Approximate values: calculated results with some random noise added.

Approximate r2SCAN+rVV10 with HSE06 band edges predicts the VBO (GeI$_2$ − In$_2$Se$_3$-tet) for an In2Se3-tet/GeI$_2$ van der Waals heterostructure (remark: this method failed a lab check: barrier for holes) to be about -0.43 eV.
Note that the approximate r2SCAN+rVV10 with HSE06 band edges VBO (MoSeTe − PtS$_2$) for a PtS$_2$/MoSeTe van der Waals heterostructure (remark: this method failed a lab check: barrier for holes) is 2.13 eV.
When a GeH/Mo$_x$W$_{1-x}$Te$_2$ (x = 0.75) van der Waals heterostructure (remark: this method failed a lab check: barrier for holes) is treated with approximate r2SCAN+rVV10 with HSE06 band edges, the VBO (Mo$_{0.75}$W$_{0.25}$Te$_2$ − GeH) is 0.1 eV.
Within the approximate r2SCAN+rVV10 with HSE06 band edges approximation, the VBO (PtTe$_2$ − PtSTe) for a PtSTe/PtTe$_2$ van der Waals heterostructure (remark: this method failed a lab check: barrier for holes) takes the value 1.09 eV.
If you need the VBO (WTe$_2$ − BiTeCl) for a BiTeCl/WTe$_2$ van der Waals heterostructure (remark: unreliable, as it has next to no gap; this method failed a lab check: barrier for holes), approximate r2SCAN+rVV10 with HSE06 band edges gives about 2.58 eV.
For a LaOBr/HfSSe van der Waals heterostructure (remark: this method failed a lab check: barrier for holes), we find the approximate r2SCAN+rVV10 with HSE06 band edges VBO (HfSSe − LaOBr) to be about 1.41 eV.
For PbO on HfS3 (remark: this method failed a lab check: barrier for holes), we find the approximate r2SCAN+rVV10 with HSE06 band edges VBO (HfS$_3$ − PbO) to be about -1.43 eV.
The short answer is that the approximate r2SCAN+rVV10 with HSE06 band edges VBO (GeI$_2$ − HgI$_2$) for a HgI$_2$/GeI$_2$ van der Waals heterostructure (remark: this method failed a lab check: barrier for holes) is 0.14 eV.
The VBO (PtSe$_2$ − ZrS$_2$) obtained with approximate r2SCAN+rVV10 with HSE06 band edges for a ZrS$_2$/PtSe$_2$ van der Waals heterostructure (remark: this method failed a lab check: barrier for holes) is about 1.0 eV.
Within approximate r2SCAN+rVV10 with HSE06 band edges, the VBO (PtSTe − PtSeS) for a PtSeS/PtSTe van der Waals heterostructure (remark: this method failed a lab check: barrier for holes) comes to 1.8 eV.
Approximate r2SCAN+rVV10 with HSE06 band edges | a WSi$_2$N$_4$/Mo$_x$W$_{1-x}$S$_2$ (x = 0.25) van der Waals heterostructure (remark: this method failed a lab check: barrier for holes) | VBO (Mo$_{0.25}$W$_{0.75}$S$_2$ − WSi$_2$N$_4$) | about -0.4 eV
The entry for a WTeSe/GeSe van der Waals heterostructure (remark: this method failed a lab check: barrier for holes) records the approximate r2SCAN+rVV10 with HSE06 band edges VBO (GeSe − WTeSe) as about 0.48 eV.
The VBO (SnSe$_2$ − PbBi$_2$Te$_4$) that approximate r2SCAN+rVV10 with HSE06 band edges assigns to a PbBi$_2$Te$_4$/SnSe$_2$ van der Waals heterostructure (remark: this method failed a lab check: barrier for holes) is -1.23 eV.
